Approximate values from a learned model (not first-principles results).

[ML-r2SCAN+rVV10 with HSE06 band edges] hexagonal CdS(10-10) on top of MgPdF6(01-12): band offset VBM(CdS) − VBM(MgPdF6) = 3.07 eV